Machine-learning estimates, not calculations

crystal; functional; remark; work of separation [J/m²]
cubic LuIr2(111)/cubic Co(111) interface; estimated r2SCAN+rVV10; -; 3.81
hexagonal Tb(0001)/GaSe(0001) [P-6m2] interface; estimated r2SCAN+rVV10; this method failed a lab check: work of separation; 1.72
tetragonal MnO2(110)/cubic RbH(100) interface; estimated r2SCAN+rVV10; -; 1.05
cubic TmAu(111)/monoclinic TiS3(001) interface; estimated r2SCAN+rVV10; this method failed a lab check: work of separation; 2.62
tetragonal FePt(001)/cubic PrCd(111) interface; estimated r2SCAN+rVV10; -; 3.79
orthorhombic ZrSi2(021)/cubic La2O3(110) interface; estimated r2SCAN+rVV10; this method failed a lab check: work of separation; 1.26
Pm-3m SrTiO3(100) on Pa-3 PtP2(100); estimated r2SCAN+rVV10; -; 1.21
cubic Na(110)/tetragonal NbRu(101) interface; estimated r2SCAN+rVV10; -; 1.48
cubic InTe(100)/tetragonal Ba2ZrO4(001) interface; estimated r2SCAN+rVV10; this method failed a lab check: work of separation; 0.72
tetragonal CuAl2(110)/trigonal HfS2(0001) interface; estimated r2SCAN+rVV10; this method failed a lab check: work of separation; 0.61
cubic PrPt2(111)/tetragonal NbP(001) interface; estimated r2SCAN+rVV10; -; 3.48
orthorhombic NiSb2(010)/cubic MgO(100) interface; estimated r2SCAN+rVV10; this method failed a lab check: work of separation; 0.43
rhombohedral Bi(0001)/cubic FeCo(110) interface; estimated r2SCAN+rVV10; -; 1.41
tetragonal ZnSnP2(110)/orthorhombic SrSnO3(001) interface; estimated r2SCAN+rVV10; -; 1.39
rhombohedral IrF3(10-14)/cubic LaN(100) interface; estimated r2SCAN+rVV10; -; 3.05
Sr(111) on a BaO(001) substrate; estimated r2SCAN+rVV10; this method failed a lab check: a work of adhesion's change between two substrates; 0.66
cubic Nb(111)/tetragonal CuAl2(110) interface; estimated r2SCAN+rVV10; -; 4.35
hexagonal Ti(10-11)/cubic Nb3Ge(110) interface; estimated r2SCAN+rVV10; -; 4.39
cubic CoSi(100)/cubic GeTe(100) interface; estimated r2SCAN+rVV10; this method failed a lab check: work of separation; 1.73
cubic ZrIr3(100)/tetragonal Si3Ge(210) [diamond structure (310)] interface; estimated r2SCAN+rVV10; this method failed a lab check: work of separation; 4.96
tetragonal V5Si3(110)/cubic ThGe(100) interface; estimated r2SCAN+rVV10; -; 2.88
cubic Cr3Si(100)/tetragonal YSi2(001) interface; estimated r2SCAN+rVV10; -; 3.44
cubic ZrIr3(100)/tetragonal Cu2ZnSnSe4(100) interface; estimated r2SCAN+rVV10; this method failed a lab check: work of separation; 3.12
AgMg(110) on SrHfO3(001) (orthorhombic perovskite structure); estimated r2SCAN+rVV10; this method failed a lab check: a work of adhesion's change between two substrates; 1.29
cubic CuAu3(110)/hexagonal Dy(0001) interface; estimated r2SCAN+rVV10; -; 3.64
cubic ZrOS(110)/tetragonal HgCdTe2(100) [zincblende (110)] interface; estimated r2SCAN+rVV10; -; 0.42
hexagonal Ti2InN(0001)/tetragonal Pt2Si(100) interface; estimated r2SCAN+rVV10; -; 4.82
Y(0001) on WO3(010) (monoclinic tungsten trioxide structure); estimated r2SCAN+rVV10; this method failed a lab check: a work of adhesion's change between two substrates; 3.84
cubic TiRu(100)/cubic Rh(100) interface; estimated r2SCAN+rVV10; -; 6.03
cubic Cr(100)/cubic RuTe2(100) interface; estimated r2SCAN+rVV10; this method failed a lab check: work of separation; 1.93
cubic AuZn(110)/cubic Pt(110) interface; estimated r2SCAN+rVV10; -; 3.96
cubic YNiBi(110)/tetragonal PdS(110) interface; estimated r2SCAN+rVV10; -; 1.95